74.2BaO-25.8B2O3 glass (mol%) / ML-r2SCAN+rVV10 (remark: a learned potential made the glass) / formation energy: -2.99 eV/atom
BaPd5Al2 (Immm) / ML-DFT-r2SCAN / plasma frequency: 4.24 eV
Zr2Ag2Zn15 (R-3m), (10-14) slab / an ML model of the study of adsorption in HSE06+D4 (starting from r2SCAN+rVV10's structures) / adsorption energy of CO by HSE06+D4: -1.79 eV
amorphous Mg1O0.86N0.1 on monolayer WS2 / ML-r2SCAN with hybrid band edges (remark: a learned potential made the glass; this method failed a lab check) / electron barrier: 2.22 eV
Lu2Ga4O9 (Fdd2) / ML-DFT-r2SCAN / mean electron effective mass: 0.36 m_e
Ru(0001)/LaCu2(0001) junction / ML-r2SCAN+rVV10 (remark: this method failed a lab check) / work of separation: 3.74 J/m²
BaSrScWO5N (Imm2), (130) slab, from the bulk band edges / ML-DFT-HSE06 / ionization energy: 5.55 eV
KNa3Cd4F12 (Im-3), vacancy on the Na sublattice, in the growth regime where the defect forms most readily / ML-r2SCAN with HSE06 band edges (remark: further charges may be stable) / formation energy with Fermi level in mid gap: 0.04 eV
amorphous Si72La17Al11 oxide / ML-r2SCAN+rVV10 (remark: a learned potential made the glass) / density: 3.12 g/cm³
K2TeO4 (R3) / ML-r2SCAN+rVV10 / predicted band gap: 3.35 eV
Ti7Pt6Cu3N3 (Pm-3m) / ML-DFT-r2SCAN / shear modulus: 93 GPa
KLi2(OH)3 (P2_1/m) / ML-r2SCAN+rVV10 / hole mass: 5.2 m_e
C22H42Si2 (P-1) / ML-r2SCAN+rVV10 / formation energy: -0.12 eV/atom
CoRh8 (R-3m), (11-26) surface / ML-DFT-r2SCAN / work function: 4.83 eV
amorphous SiO2/HfO2 with an oxide layer of 75% Al and 25% Sm / ML-DFT-r2SCAN (remark: a learned potential made the glass; this method failed a lab check; the HfO2 is largely crystalline) / threshold shift: -0.081 V
Pb2ZrTiO6(110) [perovskite (100)] with a TiSi2(001) (Fddd) overlayer / ML-r2SCAN+rVV10 with HSE06 band edges (remark: this method failed a lab check) / electron barrier: 0.76 eV
AgInSe2(110)/RbTmO2(0001) junction, fit 2 / ML-r2SCAN+rVV10 (remark: this method failed a lab check) / work of separation: 0.36 J/m²
ZnGeP2(110)/cubic CdS(110) junction / ML-r2SCAN+rVV10 (remark: this method failed a lab check) / work of separation: 1.06 J/m²
AlInGaP3 (Imm2) / ML-DFT-r2SCAN / static dielectric constant: 11.2
Ba7Cu2Mo15O45 (Pm), at a temperature of 300 K / ML-DFT-r2SCAN / isotopically pure lattice thermal conductivity: 1.82 W/(m K)
monolayer SnSe2 on Rh(111) / ML-r2SCAN+rVV10 with HSE06 band edges (remark: this method failed a lab check) / electron barrier: 0.12 eV
Fm-3m Au(111) on P21/m MoTe2(001) / ML-r2SCAN+rVV10 (remark: this method failed a lab check) / work of separation: 0.85 J/m²
Al0.625Ga0.375As0.25P0.75/AlAs0.5625P0.4375 heterojunction on a (001) Ge0.9Sn0.1 substrate / ML-HSE06 + spin-orbit coupling (remark: this method failed a lab check) / electron barrier from the first layer into the second: -0.02 eV
La2HfO5 (P2_1/c), at a temperature of 300 K / ML-DFT-r2SCAN / isotopically pure lattice thermal conductivity: 2.39 W/(m K)